Predictions of a model fitted to DFT for materials that may not exist (not calculations).

Calculations on Pm-3m ScPt3(100) on Fm-3m CaO(100) with ML-r2SCAN+rVV10 with HSE06 band edges (remark: this method failed a lab check) yield an electron injection barrier of 2.26 eV.
With ML-r2SCAN+rVV10 with HSE06 band edges, we obtain for L12 NbRh3(110)/cubic CdTe(110) (remark: this method failed a lab check) an electron injection barrier of 0.21 eV.
With ML-r2SCAN+rVV10 with HSE06 band edges, we obtain for Fm-3m Ca(111) on Fm-3m LaP(100) (remark: this method failed a lab check) an electron injection barrier of -0.52 eV.
Calculations on Fm-3m Ir(111) on Pmc21 AlGaN2(100) [wurtzite (11-20)] with ML-r2SCAN+rVV10 with HSE06 band edges (remark: this method failed a lab check) yield an electron injection barrier of 2.19 eV.
Calculations on tetragonal ZrS(001)/cubic RuS2(100) with ML-r2SCAN+rVV10 with HSE06 band edges (remark: this method failed a lab check) yield an electron injection barrier of 0.11 eV.
With ML-r2SCAN+rVV10 with HSE06 band edges, we obtain for P6/mmm LaGa2(0001) on Pnma Sb2Se3(100) (remark: this method failed a lab check) an electron injection barrier of 0.33 eV.
Calculations on Im-3m Nb(100) on Pnma Zr3N4(100) with ML-r2SCAN+rVV10 with HSE06 band edges (remark: this method failed a lab check) yield an electron injection barrier of 0.09 eV.
Calculations on P63/mmc Be(0001) on P-3m1 Ge2As2Te5(0001) with ML-r2SCAN+rVV10 with HSE06 band edges (remark: this method failed a lab check) yield an electron injection barrier of 0.27 eV.